Formula	Theory	Remark	Result
NaBr(100) (Fm-3m) with a Ta3B2(100) (P4/mbm) overlayer	ML-r²SCAN+rVV10	this method failed a lab check	work of separation 0.78 J/m²
junction between AlAs and In0.4375Al0.0625Ga0.5P, strained to MgS0.875Se0.125 (110)	ML-HSE06 + spin-orbit coupling	this method failed a lab check	electron barrier from the first layer into the second 0.07 eV